Machine-learning estimates, not calculations

Within ML-predicted HSE, vacancy-mediated Mn diffusion on the C sublattice in 4H-carborundum (q = -1) is found to have a migration barrier of 4.45 eV. B interstitial migration in monoclinic zirconium(IV) oxide (q = -1) was studied in estimated r²SCAN, where its migration barrier equals 1.72 eV.